Learned estimates of DFT results for materials that may not exist:

When Pb$_2$Ti$_5$O$_{12}$ [R3, #146] is calculated with ML-r2SCAN+rVV10, the bulk modulus is 110 GPa.